formula & space group & system & method & remark & result \\
\hline
Ba$_{0.5}$Sr$_{0.5}$Hf$_{0.25}$Ti$_{0.75}$O$_{3}$/PbSn$_{0.25}$Zr$_{0.75}$O$_{3}$ heterojunction, coherently strained to (001)-oriented Ba$_{0.5}$Pb$_{0.5}$Sn$_{0.5}$Ti$_{0.5}$O$_{3}$ & - & - & an ML model of a dielectric-dependent hybrid with spin–orbit coupling & this method failed a lab check & electron barrier from the first layer into the second 0.54 eV \\
HfZr$_{12}$TiP$_{4}$N$_{3}$ & P6$_{3}$/mmc, No. 194 & - & ML-r²SCAN & - & predicted band gap 0.00 eV \\
LiCuCO$_{3}$ & P2$_{1}$/c, No. 14 & Ba atom occupying a Cu lattice site & ML-r²SCAN with HSE06 band edges & further charges may be stable & transition level above valence band (+1/0) 1.88 eV \\
Mg3NiO4 & Cmcm & - & ML-r²SCAN+U & - & shear modulus 123 GPa \\
Y$_{3}$Cu$_{2}$Sn$_{4}$ & C2/m, No. 12 & neutral Sn vacancy, Sn-rich conditions & ML-r²SCAN & - & formation energy 1.49 eV \\
(Ge,V)O$_{x}$-inserted amorphous SiO$_{2}$/HfO$_{2}$ (inserted cations: 50% Ge, 50% V) & - & - & ML-r²SCAN & a learned potential made the glass; this method failed a lab check; the HfO2 is largely crystalline & threshold shift -0.179 V \\
amorphous Ag48Si32Mg20 oxide & - & - & ML-r²SCAN & a learned potential made the glass & formation energy -2.16 eV/atom \\
Bi$_{4}$Cu$_{4}$S$_{9}$ & Pnma, No. 62 & Cl atom occupying a S lattice site, in the growth regime where the defect forms most readily & ML-r²SCAN with HSE06 band edges & further charges may be stable & formation energy with Fermi level in mid gap 0.36 eV \\
ScSbO3 & C2/c & - & ML-r²SCAN & without LO-TO splitting & highest zone-center phonon 729 cm-1 \\
YTiGe & I4/mmm & (110) surface & ML-r²SCAN & - & surface energy 1.39 J/m2 \\
CaSnO$_{3}$/Bi$_{0.5}$La$_{0.5}$LuO$_{3}$ heterojunction, coherently strained to (001)-oriented KTaO$_{3}$ & - & - & an ML model of a dielectric-dependent hybrid with spin–orbit coupling & this method failed a lab check & hole barrier from the first layer into the second -1.91 eV \\
TlY(AsO$_{4}$)$_{2}$ & I$\bar{4}$m2, No. 119 & - & ML-r²SCAN & - & electronic permittivity 3.85 \\
Sc$_{2}$CoAuGa$_{4}$ & Amm2, No. 38 & (011) surface plane & ML-r²SCAN & - & surface energy 1.42 J/m2 \\
P-6m2 NbN(10-10) on C2/m In2Ge2O7(010) & - & - & ML-r²SCAN+rVV10 with HSE06 band edges & this method failed a lab check & electron barrier 0.77 eV \\
In$_{4}$GeSb$_{2}$Se & Pmm2, No. 25 & (001) surface plane & ML-r²SCAN & - & surface energy 0.47 J/m2 \\
β-Ga$_{1.25}$Al$_{0.75}$O$_{3}$/β-AlGaO$_{3}$ heterojunction, coherently strained to (001)-oriented β-Al$_{0.25}$Ga$_{1.75}$O$_{3}$ & - & - & an ML model of a dielectric-dependent hybrid with spin–orbit coupling & this method failed a lab check & electron barrier from the first layer into the second 0.28 eV \\
BaTa$_{2}$Bi$_{2}$O & P4/mmm, No. 123 & (001) surface plane & ML-r²SCAN+rVV10 & - & work function 1.84 eV \\
a-Zn$_{0.88}$Si$_{0.12}$O$_{1.12}$ & - & - & ML-r²SCAN+rVV10 & a learned potential made the glass & density 5.06 g/cm³ \\
Te$_{6}$Pd$_{3}$RhBr$_{6}$Cl$_{3}$ & R3m, No. 160 & - & ML-r²SCAN+rVV10 & - & hole mass 1.58 m_e \\
Mg$_{3}$Ti$_{5}$Mn$_{3}$Al$_{13}$ & Pmc2$_{1}$, No. 26 & neutral Mg vacancy, Mg-rich conditions & ML-r²SCAN & - & formation energy 1.01 eV \\
TaV14ZnGa6 & P-1 & (100) surface & an ML model of the study of adsorption in HSE06+D4 (starting from r²SCAN's structures) & - & adsorption energy of OH by HSE06+D4 -2.21 eV \\
Y2O2(TiO3) & R-3c & temperature: 300 & ML-r²SCAN & - & mean lattice thermal conductivity with one isotope of each element at 300 K by the Boltzmann equation in r2SCAN 4.9 W/(m K) \\
VTe & P63/mmc & neutral Te vacancy, Te-rich & ML-r²SCAN+rVV10 & - & formation energy 4.10 eV \\
CsPtAtO$_{6}$ & P312, No. 149 & - & ML-r²SCAN & - & shear modulus 21.7 GPa \\